Estimated by a model fitted to DFT

Within surrogate r2SCAN+rVV10, cubic lithium chloride (100)/tetragonal barium titanate (100) is found to have a work of interfacial separation of 0.5 J/m^2.
Within surrogate r2SCAN+rVV10, hexagonal Ta₄AlC₃(0001)/cubic cobalt aluminide (110) is found to have a work of interfacial separation of 4.79 J/m^2.
α-Ga(111)/γ′-Cu₃Al(001) was studied in surrogate r2SCAN+rVV10, where its work of interfacial separation equals 2.2 J/m^2.
Pnnm OsSb2(101) on P-4m2 HgCdTe2(001) [zincblende (100)] was studied in surrogate r2SCAN+rVV10, where its work of interfacial separation equals 0.92 J/m^2.
C15 YRh₂(111)/tetragonal molybdenum disilicide (110) was studied in surrogate r2SCAN+rVV10, where its work of interfacial separation equals 3.46 J/m^2.
Within surrogate r2SCAN+rVV10, tetragonal copper dialuminide (101)/tetragonal Hf₃Te₂(001) is found to have a work of interfacial separation of 0.46 J/m^2.
fcc copper(110)/cubic PdCu₃(110) was studied in surrogate r2SCAN+rVV10, where its work of interfacial separation equals 4.29 J/m^2.
Mn5Si3-type Y₅Si₃(0001)/α-GaGeTe(0001) was studied in surrogate r2SCAN+rVV10 (remark: this method failed a lab check: work of separation), where its work of interfacial separation equals 1.24 J/m^2.
Within surrogate r2SCAN+rVV10, tetragonal CsAuCl₃(112)/cubic gallium phosphide (110) is found to have a work of interfacial separation of 0.41 J/m^2.
tetragonal CdZnTe₂(100) [zincblende (110)]/orthorhombic barium bromide (100) was studied in surrogate r2SCAN+rVV10, where its work of interfacial separation equals 0.32 J/m^2.
Within surrogate r2SCAN+rVV10, orthorhombic Ag₃Sn(100)/hcp thallium(101̄1) is found to have a work of interfacial separation of 1.18 J/m^2.
CsCl-type NdZn(110)/tetragonal rubidium tetrafluoroaluminate (100) was studied in surrogate r2SCAN+rVV10 (remark: this method failed a lab check: work of separation), where its work of interfacial separation equals 0.66 J/m^2.
P-3m1 PtSe2(0001) on P63/mmc ScAl3C3(0001) was studied in surrogate r2SCAN+rVV10 (remark: this method failed a lab check: work of separation), where its work of interfacial separation equals 1.36 J/m^2.
layered antiperovskite Na₄OI₂(001)/cubic gallium antimonide (110) was studied in surrogate r2SCAN+rVV10, where its work of interfacial separation equals 0.18 J/m^2.
Within surrogate r2SCAN+rVV10, tetragonal BaNb₄O₆(001)/orthorhombic strontium zirconate (010) (remark: this method failed a lab check: work of separation) is found to have a work of interfacial separation of 2.52 J/m^2.
Within surrogate r2SCAN+rVV10, α-Al(100)/orthorhombic Ta₅B₆(111) is found to have a work of interfacial separation of 3.19 J/m^2.
P21/c Co2Al9(101) on P63/mmc Zr(10-11) was studied in surrogate r2SCAN+rVV10, where its work of interfacial separation equals 3.61 J/m^2.
cubic iridium(110)/bcc molybdenum(110) was studied in surrogate r2SCAN+rVV10, where its work of interfacial separation equals 5.96 J/m^2.
Within surrogate r2SCAN+rVV10, face-centered cubic nickel(100)/cubic calcium fluoride (111) (remark: this method failed a lab check: work of separation) is found to have a work of interfacial separation of 0.58 J/m^2.
rhombohedral RbTbSe₂(101̄1)/orthorhombic iron diphosphide (010) was studied in surrogate r2SCAN+rVV10, where its work of interfacial separation equals 0.35 J/m^2.
Within surrogate r2SCAN+rVV10, Im-3m Ta(110) on R-3m LiPb(11-20) is found to have a work of interfacial separation of 2.17 J/m^2.
cubic germanium(110)/tetragonal copper indium diselenide (110) was studied in surrogate r2SCAN+rVV10, where its work of interfacial separation equals 1.55 J/m^2.
Within surrogate r2SCAN+rVV10, tetragonal titanium trialuminide (112)/rhombohedral lanthanum aluminate (112̄0) (remark: this method failed a lab check: work of separation) is found to have a work of interfacial separation of 1.51 J/m^2.
the Al-terminated Ta₂AlC(0001) (211 MAX structure)/ruthenium aluminide (110) interface was studied in surrogate r2SCAN+rVV10 (remark: this method has passed no lab check, and failed one on pairs that react), where its work of separation (WoS) equals 4.19 J/m^2.